Estimated by a model fitted to DFT

| Crystal | Space group | Case | Functional | Result |
|---|---|---|---|---|
| θ-Al2O3 | - | As_{i} migration, q = 0 | ML-estimated HSE06 | migration barrier 0.19 eV |
| alpha-quartz SiO2 | No. 154 | pair made of a S substitutional on O and an Ag substitutional on Si | estimated HSE06 | binding energy (positive if they attract) (between neutral defects) 4.32 eV |